Rough figures, taken from calculations and perturbed at random

| formula | symmetry | case | method | remark | result |
|---|---|---|---|---|---|
| HZO | Pc | pair made of W on the Hf site and Sc on the Hf site, ordered arrangement of the alloy atoms | approximate hybrid DFT (HSE06) | some electrons of Sc_Hf–W_Hf(-4) may be the host's own; some electrons of Sc_Hf–W_Hf(-5) may be the host's own | (5−/4−) transition level above the valence band 5.8 eV |
| o-hafnium oxide | Pca21 | Y on the Hf site | approximate hybrid DFT (HSE06) | - | (−/0) acceptor level above the valence band 0.97 eV |
| β-silicon nitride | - | pair made of Mg on the Si site and Al on the Si site | approximate hybrid DFT (HSE06) | the host may rearrange around Al_Si–Mg_Si(+1) | (0/+) donor level above the valence band -0.35 eV |
| beta-gallium oxide | - | pair made of Li on the Ga site and Cl on the O site | approximate hybrid DFT (HSE06) | - | (−/0) acceptor level above the valence band 1.64 eV |